Ca3BiO6 (space group R-3) was studied in ML-r2SCAN (remark: probably metallic, and in good metals electrons carry most of the heat), where its minimum lattice thermal conductivity equals 0.95 W/(m K).